ML-r2SCAN+rVV10, without spin-orbit coupling, over all directions gives TiAg2Sb2Pb6F24 (P-31m) an electron effective mass of 13.1 m_0. ML-r2SCAN+rVV10 predicts that C7H3Br2NO (P-1) has an electron effective mass of 4.8 m_0. ML-r²SCAN gives Sr6Sb2Al12O27 (R3) an electron effective mass of 1.46 m_0. ML-r²SCAN gives KCuCO3F (Pmc2_1) an electron effective mass of 5.3 m_0. ML-r²SCAN predicts that AgScSeS (P-3m1) has an electron effective mass of 1.01 m_0. ML-r2SCAN+rVV10 gives SnTi2O5 (P-3) an electron effective mass of 2.27 m_0. ML-r2SCAN+U predicts that VHfF6 (P-1) has an electron effective mass of 3.1 m_0. ML-r2SCAN+rVV10 gives C9H8Cl3NO2 (P-1) an electron effective mass of 6.3 m_0. ML-r2SCAN+rVV10, without spin-orbit coupling, over all directions gives BiThLiTe (P-3m1) an electron effective mass of 0.58 m_0. ML-r²SCAN gives Y2CaO4 (P-1) an electron effective mass of 0.84 m_0. ML-r2SCAN+U predicts that CoNa4SbO6 (P1) has an electron effective mass of 24.6 m_0. ML-r2SCAN+rVV10 gives Bi2BaO4 (R-3m) an electron effective mass of 1.12 m_0. ML-r2SCAN+rVV10 predicts that GaRbS2 (Fm-3m) has an electron effective mass of 0.35 m_0. ML-r2SCAN+rVV10 gives Al3H17C22N2 (P-3m1) an electron effective mass of 1.21 m_0. ML-r2SCAN+rVV10 gives Fr3TaO4 (Pnma) an electron effective mass of 0.41 m_0. ML-r2SCAN, without spin-orbit coupling, over all directions gives Ba2RaCr3Cu3S9 (Cmcm) an electron effective mass of 2.63 m_0. ML-r2SCAN+rVV10 predicts that K2SeHBr (P2_1/m) has an electron effective mass of 0.39 m_0. ML-r2SCAN+rVV10 gives Os2Fe2Hg3BaO12 (Pn-3) an electron effective mass of 1.18 m_0. ML-r²SCAN gives V2MgO6 (Pbcn) an electron effective mass of 5.6 m_0. ML-r2SCAN+U gives AlU2Na2CCl2O10 (P2_1/m) an electron effective mass of 18.1 m_0. ML-r2SCAN+U gives NiSc2CoO5 (Pnma) an electron effective mass of 7.9 m_0. ML-r²SCAN predicts that Ba2CaO3 (Fddd) has an electron effective mass of 0.57 m_0. ML-r²SCAN gives Na2InGaF6 (R3) an electron effective mass of 0.91 m_0. ML-HSE06 with spin-orbit coupling where it matters, over all directions gives GeI2 (R-3m) (carriers: electrons) an electron effective mass of 0.35 m_0. ML-r²SCAN gives Na3TaO4 (C2) an electron effective mass of 1.26 m_0. ML-r²SCAN gives SrAlO4B (Pccn) an electron effective mass of 0.51 m_0. ML-r2SCAN+rVV10 gives B10H12FNO2 (P-1) an electron effective mass of 5.8 m_0. ML-r²SCAN predicts that Bi2LaO4Br (P4/mmm) has an electron effective mass of 0.276 m_0. ML-r2SCAN+rVV10 predicts that IrAl6Br10 (P-1) has an electron effective mass of 8.9 m_0. ML-r²SCAN gives SrLaAlSiO6 (F-43m) an electron effective mass of 0.83 m_0. ML-r2SCAN+U gives BaCaFe4F12 (C2/m) an electron effective mass of 1.14 m_0. ML-r2SCAN+rVV10 gives IrNaK2Br6 (P-3m1) an electron effective mass of 1.03 m_0.